Values estimated by a neural network for possibly hypothetical materials (not simulated directly):

We ran ML-r2SCAN meta-GGA on the (11-26) Ba3Bi4O9 surface (R3) and found that its surface energy is 0.44 J/m2.
When the (11-22) Zr3Ti2Sb3 surface (P63/mcm) is calculated with ML-DFT (PBEsol), the surface energy is 1.38 J/m2.